ScCuTe2 (space group P3m1)
functional: ML-DFT-r2SCAN
stiffness coefficient c11: 99 GPa

CaVTiP3O12 (space group R3c)
functional: ML-DFT-r2SCAN
stiffness coefficient c11: 218 GPa

Zr4FeP5 (space group I4/m)
functional: ML-DFT-r2SCAN
stiffness coefficient c11: 240 GPa

Sn4Ti6Zr (space group P63/mmc)
functional: ML-r²SCAN+rVV10
stiffness coefficient c11: 206 GPa

IrNi4Ca2As3 (space group P-4m2)
functional: ML-DFT-r2SCAN
stiffness coefficient c11: 179 GPa

Bi2(SO4)3 (bismuth(III) sulfate) (space group C2/c)
functional: ML-DFT-r2SCAN
stiffness coefficient c11: 82 GPa

Ga12Hf25N39 (space group P4mm)
functional: ML-DFT-r2SCAN
stiffness coefficient c11: 430 GPa

Nb3Zr2Sb10 (space group Pm)
functional: ML-DFT-r2SCAN
stiffness coefficient c11: 181 GPa

YMg10P17 (space group R3)
functional: ML-DFT-r2SCAN
stiffness coefficient c11: 120 GPa

Na3(SeO4)F (space group I4/mcm)
functional: ML-DFT-r2SCAN
stiffness coefficient c11: 84 GPa

Al6PdZr2 (space group P-3m1)
functional: ML-DFT-r2SCAN
stiffness coefficient c11: 195 GPa

Al4AgCa (space group Cmcm)
functional: ML-DFT-r2SCAN
stiffness coefficient c11: 132 GPa

Ba2NSn4 (space group Amm2)
functional: ML-DFT-r2SCAN
stiffness coefficient c11: 71 GPa

BaCaInN (space group Cmcm)
functional: ML-DFT-r2SCAN
stiffness coefficient c11: 70 GPa

AgSc3 (space group P4/mmm)
functional: ML-DFT-r2SCAN
stiffness coefficient c11: 113 GPa

Cr4WSc (space group I41/a)
functional: ML-DFT-r2SCAN
stiffness coefficient c11: 297 GPa

TbNaLi2Cl6 (space group Fm-3m)
functional: ML-r²SCAN+rVV10
stiffness coefficient c11: 47 GPa

CoAg7Ge7Pd (space group P42/mcm)
functional: ML-DFT-r2SCAN
stiffness coefficient c11: 128 GPa

VTiSr2O6 (space group C2/m)
functional: ML-r²SCAN+U
stiffness coefficient c11: 327 GPa

Al2TeO6 (space group Pnnm)
functional: ML-DFT-r2SCAN
stiffness coefficient c11: 305 GPa

BaBi2B4O12 (space group I4/m)
functional: ML-DFT-r2SCAN
stiffness coefficient c11: 166 GPa

LaCr3Cu8F24 (space group P4/mmm)
functional: ML-DFT-r2SCAN
stiffness coefficient c11: 154 GPa

NpBiSe (space group P213)
functional: ML-DFT-r2SCAN
stiffness coefficient c11: 106 GPa

Ga3Ru5 (space group P4/mmm)
functional: ML-DFT-r2SCAN
stiffness coefficient c11: 377 GPa